Estimated by a model fitted to DFT

{"compound": "RbAlF₄(100) [P4/mbm]/4H SiC(0001)A", "method": "ML-estimated r²SCAN+rVV10", "work of separation (WoS) [J/m^2]": 1.4}
{"compound": "Cmcm CaTi2O4(010) on Immm Rb2PtS2(011)", "method": "ML-estimated r²SCAN+rVV10", "remark": "this method failed a lab check: work of separation", "work of separation (WoS) [J/m^2]": 0.9}
{"compound": "MoO₂(100) [P4₂/mnm]/W(110) [Im3̄m]", "method": "ML-estimated r²SCAN+rVV10", "work of separation (WoS) [J/m^2]": 3.1}
{"compound": "Pm-3m BaNbO3(100) on Cmcm CaAg(001)", "method": "ML-estimated r²SCAN+rVV10", "work of separation (WoS) [J/m^2]": 1.6}